Estimated by a model fitted to DFT

Pm-3m Ti3AlN(100) on I-4 ZnIn2Te4(001)
functional: ML-predicted r2SCAN+rVV10
remark: this method failed a lab check: work of separation
work of separation: 1.9 J/m²

YSi2(10-11) [P6/mmm]/LaGa2(0001) [P6/mmm] interface
functional: ML-predicted r2SCAN+rVV10
work of separation: 2.1 J/m²